ML estimates for real and hypothetical materials (not first-principles results).

When the W(110)/Hf-terminated SrHfO3(101) interface is calculated with ML-r2SCAN+rVV10 with HSE06 band edges, the Schottky barrier height for electrons is 2.19 eV.

We ran ML-r2SCAN+rVV10 on orthorhombic Ag2Ni21Cu3Cs14Te32 (space group Fmmm) and found that its incompressibility is 25.9 GPa.